Output of a DFT surrogate for real and hypothetical materials (not first-principles results)

According to ML-r²SCAN+rVV10, amorphous Te39P22Se39 (remark: a learned potential made the glass) has a formation energy of 0.08 eV per atom.
At the ML-r²SCAN level, Ni₀.₆₄Cu₀.₁₃As₀.₂₃ metallic glass (remark: a learned potential made the glass) shows a formation energy of -0.13 eV per atom.
According to ML-r²SCAN+rVV10, a-La₀.₆₆Al₀.₁₈Zn₀.₁Ga₀.₀₆O₁.₄₅ (remark: a learned potential made the glass) has a formation energy of -3.37 eV per atom.
According to ML-r²SCAN, amorphous Co66B14Ta17Ge3 (remark: a learned potential made the glass) has a formation energy of -0.02 eV per atom.
According to ML-r²SCAN+rVV10, a-Al₀.₆₉Ge₀.₂₄La₀.₀₇O₁.₆₂ (remark: a learned potential made the glass) has a formation energy of -2.87 eV per atom.
According to ML-r²SCAN+rVV10, amorphous Al91Ta9 oxide (remark: a learned potential made the glass) has a formation energy of -3.20 eV per atom.
According to ML-r²SCAN+rVV10, a-Ge₀.₂₂As₀.₂₅Se₀.₅₃ (remark: a learned potential made the glass) has a formation energy of -0.10 eV per atom.
According to ML-r²SCAN+rVV10, a-Ti₀.₆₃Ga₀.₂₇Se₀.₁ (remark: a learned potential made the glass) has a formation energy of -0.45 eV per atom.
According to ML-r²SCAN+rVV10, a-Mg₀.₅₈C₀.₂₁H₀.₂₁ (density 1.639 g/cm³) (remark: a learned potential made the glass) has a formation energy of 0.07 eV per atom.
At the ML-r²SCAN+rVV10 level, amorphous Co44P29B27 oxide (remark: a learned potential made the glass) shows a formation energy of -2.27 eV per atom.
At the ML-r²SCAN level, Cu₀.₇₈Nb₀.₂₂ metallic glass (remark: a learned potential made the glass) shows a formation energy of 0.13 eV per atom.
At the ML-r²SCAN+rVV10 level, a-B₀.₄₃Ti₀.₂₉Si₀.₂₈O₁.₇₈₅ (remark: a learned potential made the glass) shows a formation energy of -2.85 eV per atom.
According to ML-r²SCAN+rVV10, amorphous Ge4Se96 (remark: a learned potential made the glass) has a formation energy of 0.06 eV per atom.
According to ML-r²SCAN+rVV10, amorphous Si53Ti47 oxynitride with 31% N (remark: a learned potential made the glass) has a formation energy of -2.47 eV per atom.
At the ML-r²SCAN+rVV10 level, amorphous Ti69La31 oxide (remark: a learned potential made the glass) shows a formation energy of -3.52 eV per atom.
At the ML-r²SCAN level, amorphous Al87Si13 (remark: a learned potential made the glass) shows a formation energy of 0.04 eV per atom.
According to ML-r²SCAN, Co₀.₅₉Fe₀.₂₇Zr₀.₁Si₀.₀₄ metallic glass (remark: a learned potential made the glass) has a formation energy of -0.02 eV per atom.
According to ML-r²SCAN+rVV10, a-Ge₀.₆₂Hf₀.₃₄La₀.₀₄O₁.₉₈ (remark: a learned potential made the glass) has a formation energy of -2.46 eV per atom.
At the ML-r²SCAN+rVV10 level, amorphous Te63Bi31Hf3Si3 oxide (remark: a learned potential made the glass) shows a formation energy of -1.32 eV per atom.
According to ML-r²SCAN+rVV10, a-Sn₀.₂₆Te₀.₀₉Se₀.₅₂S₀.₁₃ (remark: a learned potential made the glass) has a formation energy of -0.19 eV per atom.
According to ML-r²SCAN+rVV10, a-Al₀.₅₂Ge₀.₄₈O₁.₇₄ (remark: a learned potential made the glass) has a formation energy of -2.43 eV per atom.
At the ML-r²SCAN+rVV10 level, a-Al₀.₄₄La₀.₃₉Hf₀.₁₇O₁.₅₈₅ (remark: a learned potential made the glass) shows a formation energy of -3.55 eV per atom.
At the ML-r²SCAN+rVV10 level, amorphous Al77Ni20La3 oxynitride with 20% N (remark: a learned potential made the glass) shows a formation energy of -2.61 eV per atom.
At the ML-r²SCAN+rVV10 level, amorphous Ga65In19Zn16 oxide (remark: a learned potential made the glass) shows a formation energy of -1.90 eV per atom.
According to ML-r²SCAN+rVV10, amorphous W98P2 at 3.389 g/cm³ (remark: a learned potential made the glass) has a formation energy of 0.57 eV per atom.
At the ML-r²SCAN+rVV10 level, a-Ta₀.₃₉Ga₀.₃₇Bi₀.₂₄O₁.₈₉ (remark: a learned potential made the glass) shows a formation energy of -2.34 eV per atom.
According to ML-r²SCAN, Nb–Ti metallic glass (60 at.% Nb and 40 at.% Ti) (remark: a learned potential made the glass) has a formation energy of 0.17 eV per atom.
At the ML-r²SCAN+rVV10 level, amorphous 37.7Al2O3-36.1SiO2-14.8P2O5-11.5Y2O3 (mol%) (remark: a learned potential made the glass) shows a formation energy of -3.11 eV per atom.
At the ML-r²SCAN level, Fe₀.₅₇Ta₀.₁₉Zr₀.₁₈Cu₀.₀₆ metallic glass (remark: a learned potential made the glass) shows a formation energy of 0.12 eV per atom.
According to ML-r²SCAN+rVV10, a-Hf₀.₅₈La₀.₂₉K₀.₁₃O₁.₆₆ (remark: a learned potential made the glass) has a formation energy of -3.65 eV per atom.
At the ML-r²SCAN+rVV10 level, amorphous Se58Zn32Ga10 oxide (remark: a learned potential made the glass) shows a formation energy of -1.35 eV per atom.
At the ML-r²SCAN+rVV10 level, amorphous Ge47In29Zn24 oxide (remark: a learned potential made the glass) shows a formation energy of -1.73 eV per atom.